# Values estimated by a neural network for materials that may not exist (not calculations)

When Ra4Sn3O10 [I4/mmm] is calculated with ML-DFT-r2SCAN (remark: without LO-TO splitting), the highest optical phonon frequency at Γ is 642 cm-1. We ran ML-DFT-r2SCAN on BiGaO2 [Pna21] (remark: without LO-TO splitting) and found that its highest optical phonon frequency at Γ is 676 cm-1. When AlF3 [Pm-3m] is calculated with ML-DFT-r2SCAN (remark: without LO-TO splitting), the highest optical phonon frequency at Γ is 640 cm-1. When Ba4Ca2Mo6O12(CN2)3N2 [P-1] is calculated with ML-PBE0 (remark: without LO-TO splitting), the highest optical phonon frequency at Γ is 2173 cm-1. We ran ML-r²SCANh on LiAs3O8 [C2/m] (remark: without LO-TO splitting) and found that its highest optical phonon frequency at Γ is 953 cm-1. When K3Ba3Sr4Ni3B15O37 [R-3m] is calculated with ML-DFT-r2SCAN (remark: without LO-TO splitting), the highest optical phonon frequency at Γ is 1455 cm-1. We ran ML-DFT-r2SCAN on BaAm2IrO6(O2) [I-42m] (remark: without LO-TO splitting) and found that its highest optical phonon frequency at Γ is 686 cm-1. We ran ML-r²SCAN0 on Rb(BrO3)2·H2O [P21/c] (remark: without LO-TO splitting) and found that its highest optical phonon frequency at Γ is 3527 cm-1. When MnNi2Sb2P8O28 [P21] is calculated with ML-r²SCAN+U (remark: without LO-TO splitting), the highest optical phonon frequency at Γ is 1321 cm-1. When LaPd2P2 [P-62m] is calculated with ML-DFT-r2SCAN (remark: without LO-TO splitting), the highest optical phonon frequency at Γ is 357 cm-1. When LaCeAg2Se2S2 [I4/mmm] is calculated with ML-DFT-r2SCAN (remark: without LO-TO splitting), the highest optical phonon frequency at Γ is 258 cm-1. We ran ML-DFT-r2SCAN on GdSc3O6 [P212121] (remark: without LO-TO splitting) and found that its highest optical phonon frequency at Γ is 688 cm-1. When Be3Al2Cd4Te10 [Pc] is calculated with ML-r²SCAN+rVV10 (remark: without LO-TO splitting), the highest optical phonon frequency at Γ is 481 cm-1. We ran ML-r²SCAN+U on SnZnFe(NO4)2(O2) [P-1] (remark: without LO-TO splitting) and found that its highest optical phonon frequency at Γ is 1354 cm-1. We ran ML-DFT-r2SCAN on Ca2Zn3As2O2 [I4/mmm] (remark: without LO-TO splitting) and found that its highest optical phonon frequency at Γ is 479 cm-1. We ran ML-DFT-r2SCAN on TlLiTaO3·2H2O [Cm] (remark: without LO-TO splitting) and found that its highest optical phonon frequency at Γ is 3775 cm-1.